All values below are estimates from a machine-learned model of what the named method would give, not calculations or measurements. Some random noise has been added.

Applied to the vacancy-dopant cluster Te4V in α-germanium after capturing one Zn atom in an interstitial position (remark: all defects neutral), ML-hybrid DFT (HSE06) gives the interstitial-to-cluster binding energy as 1.0 eV.
The ML-hybrid DFT (HSE06) data give the incremental binding energy (separate cluster and interstitial minus the combined complex, all neutral) for the complex formed when an interstitial Hf atom joins a vacant site bordered by three In in substitutional positions in diamond cubic elemental silicon as about 1.7 eV.
The predicted interstitial trapping energy for an extra Co atom between lattice sites trapped by a dopant-vacancy complex of composition PV in diamond-cubic Ge (Fd-3m) (remark: all defects neutral), using ML-hybrid DFT (HSE06), is 3.8 eV.
For a pair made of a substitutional phosphorus impurity at the germanium site and a substitutional beryllium impurity at the silicon site in zinc-blende SiGe (an ordered alloy), the binding energy (positive if they attract) (between neutral defects) expected from ML-hybrid DFT (HSE06) is about 2.08 eV.
[ML-hybrid DFT (HSE06)] The total binding energy (fully separated minus clustered, neutral charge states throughout) for a vacancy whose nearest neighbours include one Al and three Te in diamond cubic Si is 9.7 eV.
Q: What is the ML-hybrid DFT (HSE06) interstitial binding energy (relative to the existing neutral cluster and a distant neutral interstitial, positive if bound) for the complex formed when B at an interstitial site joins the S3V cluster in silicon (Si)? A: 1.9 eV.
